ML-r²SCAN predicts that the (010) surface of Sr2BaTeO6 (P21/c) (from the bulk band edges) has an ionization energy of 5.9 eV.
ML-r²SCAN with hybrid band edges gives the a-In<sub>2</sub>O<sub>3</sub>/4H-SiC heterojunction (remark: a learned potential made the glass; this method failed a lab check) an electron barrier of -1.8 eV.
ML-r²SCAN+rVV10 predicts that I4/mmm RbAgO(110) on I41/a CaZnF4(101) (remark: this method failed a lab check) has a work of separation of 1.0 J/m².
ML-r²SCAN gives SmCuSn(10-12) surface (P6<sub>3</sub>mc, no. 186) a surface energy of 1.2 J/m2.
ML-r²SCAN+rVV10 predicts that Ibam Ba2ZnAs2(010) on Pm-3m ScPt(110) (remark: this method failed a lab check) has a work of separation of 1.1 J/m².
ML-r²SCAN+rVV10 gives Rb<sub>2</sub>ZnTe<sub>2</sub> (Ibam, no. 72) a bulk modulus of 19 GPa.
ML-r²SCAN predicts that La<sub>3</sub>Co<sub>4</sub>Si<sub>5</sub>B<sub>4</sub>Pt<sub>3</sub> (R-3m, no. 166) has a plasma frequency of 2.5 eV.
ML-r²SCAN+U predicts that CaMg<sub>30</sub>CrO<sub>32</sub> (P4/mmm, no. 123) (remark: without LO-TO splitting) has a highest zone-center phonon frequency of 676 cm-1.